formula  space group  functional  estimated electronic band gap [eV]
K6LaLuV4O16  P21/m  ML-HSE  5.16
SrHfN2  P4/nmm  ML-HSE  2.52